# A fitted model's guesses (not calculations)

Formula; Space group; Case; Functional; Remark; Result
Rb8OBr3Cl3; R-3m; -; ML-r²SCAN+rVV10, averaged at 300 K; -; mean hole effective mass mh* 14.9 m₀
RuWO4; P21212; -; ML-r2SCAN; -; hole effective mass 2.94 m₀
Sr2Rh3PtAs4; P-4m2; -; ML-r2SCAN; -; predicted band gap 0.00 eV
monolayer ZrSe2 on Rh(100); -; -; ML-r²SCAN+rVV10 with HSE06 band edges; this method failed a lab check; Schottky barrier to the conduction band 0.40 eV
Hf3Cu4Hg3Te3Se7; P-1; -; ML-r²SCAN and r²SCAN+rVV10; -; ε∞ 10.7
Ba3CrZr2O9; C2/m; -; ML-PBEsol+U; -; static dielectric constant κ 70
Zn0.25Mg0.75S0.4375Te0.5625–HgZnTe (Hg content 6.25%) heterointerface on ZnTe(001); -; -; ML-HSE06 with spin–orbit coupling; this method failed a lab check; Ev(first layer) - Ev(second layer) -0.84 eV
K3Ga2As3; Cmce; -; ML-r²SCAN+rVV10; -; average electron effective mass 0.258 m₀
InGa2AlO6; C2/c; -; ML-r²SCAN, without spin-orbit coupling, over all directions; -; average electron effective mass 0.30 m₀
Bi2S3; Pnma; oxygen interstitial defect; an ML model of the study of a defect (r²SCAN+rVV10, against HSE06's band edges); further charges may be stable; defect formation energy at mid-gap under the most favorable growth conditions 1.16 eV
RbZr4Pd2AuS9; Cmcm; -; ML-HSE06; -; ε∞ 8.3
amorphous Ga8Ge5Se11Te76; -; -; an ML model of a learned potential; -; volumetric mass density 5.45 g/cm³
Ta2C; P-3m1; -; ML-r²SCAN, quasi-harmonic to first order; -; average linear CTE at 300 K (r2SCAN) 4.4 ppm/K
NiPd8Ga2; C2/m; (100) surface plane; ML-r2SCAN; -; workfunction 4.68 eV
CdHgAs3I; P1; -; ML-r²SCAN and r²SCAN+rVV10; -; static dielectric constant κ 15.5
Mg3Se2S; P-3m1; -; ML-r²SCAN+rVV10; -; compression modulus 73 GPa